Estimates, from a fitted model

Table. ML-estimated volume per atom V₀ [Å³/atom].
Zr2NiH5: 8.36
C2/c Li5Na4Cr3O9: 10.65
YbTeCo2NbO9: 11.81
Gd3In2Ga3S12: 22.5
Cu2As2H12O13: 9.19
CsLaCO4: 16.79
RbBiWCl2O4: 20.3
Nd3VO7: 14.13
RbBa2VF6: 18.17
Ce0.6Eu0.4VO3: 11.81
KBeSn3HO8: 12.37
MoTb4ClO4: 16.48
Rb2CdI4: 45.6
Sr3ZnPdO6: 13.52
R-3 LiTl2I3: 35.9
P-1 KAg4H14Br2O2F4: 12.45
As8H20MnO8: 12.47
Rh2Te9Cl6: 27.9
K0.99Rb0.01EuF4: 15.63
BeNi10P6: 11.41
SmTi3: 20.7
Rb3Zr7BeCl18: 25.6
Ba3H6C3S: 16.35
Co0.6Pb0.4Cl2: 24.2